Neither calculated nor measured, every value below is a machine-learned model's estimate of what the named method would find. Some random noise has been added.

For substitutional In on the Si site at the interface of PtGe2 on Si(001) (remark: an idealized interface), we find the ML-estimated r2SCAN dopant segregation energy (best interface site relative to the semiconductor interior, negative if the interface is preferred) to be about -1.4 eV.
Modelling an overlayer of TiN(001) on polar orthorhombic hafnia-type ZrO2(210) with a sheet density of 4.3e14 C atoms per cm² at the buried interface (remark: this method failed a lab check: a work of adhesion's change between two substrates) with ML-estimated r2SCAN+rVV10, one finds that the relaxed work of separation (impurity left on the energetically preferred surface) is 1.0 J/m2.
Within the ML-estimated HSE06 approximation, the neutral-pair binding energy for Si (Fd-3m) containing substitutional S and an interstitial Pd atom as nearest neighbours takes the value about 1.10 eV.
Modelling one Mo atom in an interstitial position sitting between the Nb3Ge film and the Si(111) surface (remark: an idealized interface) with ML-estimated r2SCAN, one finds that the segregation energy (final minus initial energy as the dopant leaves the semiconductor interior for the best interface site) is -2.92 eV.
Estimated neutral-pair binding energy for a single Se atom replacing O directly beside the O vacancy in wurtzite BeO (ML-estimated HSE06): 0.76 eV.
The neutral binding energy (referenced to the two isolated neutral defects, positive if pairing is favoured) for SiGe (F-43m) with a single Ca atom replacing Ge sitting right next to the W_Si substitutional defect, according to ML-estimated HSE06, is 2.5 eV.
If you need the interface segregation energy (lowest-energy interface site minus semiconductor bulk site) for the P_Si substitutional defect placed at the TaS2-on-Si(001) interface (remark: an idealized interface), ML-estimated r2SCAN gives about -0.68 eV.
Using ML-estimated HSE06, we find that the pair binding strength (energy by which the neutral pair lies below its separate neutral constituents) for substitutional Au on the Si site and Ni occupying one Ge site on neighbouring sites in SiGe is about 0.3 eV.
For the binding energy (neutral pair relative to its separate neutral parts, positive if bound) for the 1NN complex of the Ti interstitial with the P_Sb substitutional defect in zinc-blende GaSb, the ML-estimated HSE06 value is 0.5 eV.
